Values estimated by a neural network for possibly hypothetical materials (not simulated directly)

| crystal | symmetry | case | theory | surface energy [J/m2] |
|---|---|---|---|---|
| NiTe | R-3m | (0001) face | ML-r2SCAN+rVV10 | 0.26 |
| Bi2Cu8Te5 | P3m1 | (11-21) face | ML-r2SCAN+rVV10 | 0.44 |
| HfNbAl | Imma | (101) face | ML-r²SCAN | 2.11 |
| (H3Se)2TiF6 | P321 | (0001) face | ML-r2SCAN+rVV10 | 0.11 |
| Sr3WN3 | Cmcm | (100) surface | ML-r²SCAN | 0.72 |
| Mg2In | P-3 | (0001) face | ML-r²SCAN | 0.55 |
| LiVO2 | P-3m1 | (0001) surface | ML-r²SCAN | 0.98 |
| MgHg2Te3 | Imm2 | (110) face | ML-r2SCAN+rVV10 | 0.31 |
| HgPo | Pnnm | (010) face | ML-r2SCAN+rVV10 | 0.25 |
| Rb2MgSiO4 | Pca21 | (012) surface | ML-r²SCAN | 0.73 |
| Ba2Cu2Ga | R-3m | (0001) surface | ML-r²SCAN | 0.29 |
| Fe2Ni2Ir | P4/mmm | (111) face | ML-r²SCAN | 2.44 |